Estimates from a network trained on simulations for real and hypothetical materials (not calculations)

With ML-r2SCAN+rVV10, we obtain for Ba<sub>2</sub>Li<sub>3</sub>Pu<sub>3</sub>Cu<sub>2</sub>Ag<sub>3</sub>Br<sub>24</sub> (R-3m, no. 166) a predicted E<sub>g</sub> of 0.00 eV.